Surrogate-model predictions for real and hypothetical materials.

With ML-DFT-r2SCAN, we obtain for a dilute Sn solute in Ti [P63/mmc] a solution enthalpy referenced to the pure solute element of -1.10 eV. Calculations on a single titanium impurity atom in cubic Pd (palladium) [No. 225] with ML-DFT-r2SCAN yield a solution enthalpy referenced to the pure solute element of -3.23 eV. Calculations on a single silicon impurity atom in bcc molybdenum with ML-DFT-r2SCAN yield a solution enthalpy referenced to the pure solute element of -0.54 eV. Calculations on a single barium impurity atom in rhombohedral Bi (bismuth) [No. 166] with ML-r2SCAN+rVV10 yield a solution enthalpy referenced to the pure solute element of -1.31 eV.